Na28SrCuSi2O32 (P-1); ML-r2SCAN; elastic constant (C13): 33 GPa
tetragonal V₂Co₉Cr (P4/mmm); ML-r2SCAN; elastic constant (C13): 144 GPa
hexagonal AgGa₆Al₂ (P-6m2); ML-r2SCAN; elastic constant (C13): 60 GPa
tetragonal Ru₂In₂Ir (P4/mbm); ML-r2SCAN; elastic constant (C13): 140 GPa
orthorhombic AlSi₇Au₄C₈ (Immm); ML-r2SCAN; elastic constant (C13): 76 GPa
trigonal ThFe₂P₂ (P3₂21); ML-r2SCAN; elastic constant (C13): 75 GPa
monoclinic Ti₈ON₂ (C2/m); ML-r2SCAN; elastic constant (C13): 101 GPa
orthorhombic Ca₂Ni₃ (Cmce); ML-r2SCAN; elastic constant (C13): 53 GPa
orthorhombic V₂WCu (Immm); ML-r2SCAN; elastic constant (C13): 149 GPa
orthorhombic Ta₃SiN (Cmcm); ML-r2SCAN; elastic constant (C13): 186 GPa
orthorhombic Y₇Ga₃ (Pnma); ML-r2SCAN; elastic constant (C13): 37 GPa
triclinic Sr₂AgRhF₈ (P-1); ML-r2SCAN; elastic constant (C13): 44 GPa
Ca9La3Pd2S10 (Pm); ML-r2SCAN+rVV10; elastic constant (C13): 40 GPa
monoclinic TiAg₂Au₄ (C2/m); ML-r2SCAN; elastic constant (C13): 99 GPa
rhombohedral Ca₂Fe₆SiC (R-3m); ML-r2SCAN; elastic constant (C13): 58 GPa
Zr2STe2 (I-42m); ML-r2SCAN+rVV10; elastic constant (C13): 24 GPa